Surrogate-model predictions

ML-predicted HSE06 gives a complex of substitutional I on the O site and substitutional W on the Zr site in monoclinic ZrO2 [No. 14] (remark: shallow levels aren't counted) a transition level above valence band (0/-1) of 4.66 eV.
estimated HSE06 predicts that a complex of substitutional Cl on the C site and substitutional Ti on the Si site in 4H-SiC (remark: shallow levels aren't counted) has a transition level above valence band (+1/0) of 2.64 eV.
ML-predicted HSE06 gives a complex of substitutional Nb on the Hf site and substitutional Ta on the Hf site in monoclinic HfO2 (remark: shallow levels aren't counted) a transition level above valence band (+1/0) of 4.25 eV.
ML-predicted HSE06 gives a complex of a Cu interstitial and interstitial O in alpha-Al2O3 (remark: shallow levels aren't counted) a transition level above valence band (+1/0) of 3.74 eV.
ML-estimated HSE06 predicts that a complex of substitutional Sn on the Al site and a vacant Al site in wurtzite AlN (remark: shallow levels aren't counted) has a transition level above valence band (+1/0) of 1.35 eV.